These calculated values have been blurred a little, so none is exact

β-Ga2O3 (C2/m), Be_Ga-V_Ga pair by approximate DFT-HSE06 (remark: Be_Ga–v_Ga can rearrange into a lower defect; the host may rearrange around v_Ga(-2); v_Ga can rearrange into a lower defect) -> binding energy Eb for (Be_Ga-V_Ga)′′′ from Be_Ga′ + V_Ga′′ (positive means attraction) -0.36 eV
Si, interstitial F diffusion, q=-1 by approximate DFT-HSE06 -> energy barrier for three-dimensional migration 0.93 eV
monoclinic HfO2, Ti_Hf-Zr_Hf pair by approximate DFT-HSE06 -> binding energy Eb for Fermi level in the middle of the gap (positive means attraction) -0.2 eV
Al1 As1, V_As-mediated Se_As diffusion, q=-2 by approximate DFT-r2SCAN -> energy barrier for three-dimensional migration 3.01 eV
diamond-cubic Ge (Fd-3m), B on Ge's site next to N on Ge's site by approximate DFT-HSE06 -> (4-/3-) defect level above the top of the valence band 1.01 eV
In1 P1, Cd_In-V_In pair by approximate DFT-HSE06 (remark: Cd_In–v_In can rearrange into a lower defect; at or just beyond a band edge in HSE06) -> (4-/3-) defect level above the top of the valence band 1.54 eV
Cd1 Te1, P_Te-V_Cd pair by approximate DFT-HSE06 (remark: P_Te–v_Cd can rearrange into a lower defect) -> binding energy Eb for (P_Te-V_Cd)′′ from P_Te′ + V_Cd′ (positive means attraction) 0.03 eV
wurtzite BeO (P63mc), B on Be's site next to F on O's site by approximate DFT-HSE06 (remark: B_Be–F_O(-3) can rearrange into a lower defect; B_Be–F_O can rearrange into a lower defect) -> binding energy Eb for (B_Be-F_O)′′′ from B_Be′′ + F_O′ (positive means attraction) 2.42 eV
orthorhombic Si2N2O (Cmc21), V_N-mediated C_N diffusion, q=0 by approximate DFT-HSE06 -> energy barrier for migration along [0 0 1] 5.07 eV
rutile SnO2 (P42/mnm), interstitial Ag diffusion, q=+2, unpaired electrons: 1 by approximate DFT-HSE06 -> energy barrier for migration along [0 0 1] 0.61 eV
rutile GeO2 (P42/mnm), interstitial As diffusion, q=+3 by approximate DFT-r2SCAN -> energy barrier for migration along [0 1 0] 1.85 eV
orthorhombic YF3 (Pnma), interstitial O diffusion, q=0 by approximate DFT-r2SCAN -> energy barrier for three-dimensional migration 0.46 eV
theta-Al2O3, Mg_Al-V_Al pair by approximate DFT-HSE06 (remark: Mg_Al–v_Al(-4) may not be converged; Mg_Al–v_Al can rearrange into a lower defect; v_Al(-3) may not be converged) -> binding energy Eb for (Mg_Al-V_Al)′′′′ from Mg_Al′ + V_Al′′′ (positive means attraction) -0.92 eV
monoclinic ZrO2 (P21/c), C_O-Ti_Zr pair by approximate DFT-HSE06 -> binding energy Eb for (C_O-Ti_Zr)′′ from C_O′′ + Ti_Zr^× (positive means attraction) 0.83 eV
alpha-quartz SiO2 (P3221), C_O-P_Si pair by approximate DFT-HSE06 (remark: C_O–P_Si(-1) is lower with its parts further apart; C_O–P_Si(-3) has rearranged away from the named sites; the host may rearrange around C_O–P_Si(-3); C_O–P_Si(-3) may not be converged; at or just beyond a band edge in HSE06) -> (3-/-) defect level above the top of the valence band 7.77 eV
Ga1 N1, Li_Ga-P_N pair by approximate DFT-HSE06 (remark: Li_Ga–P_N can rearrange into a lower defect) -> (2-/-) defect level above the top of the valence band 2.23 eV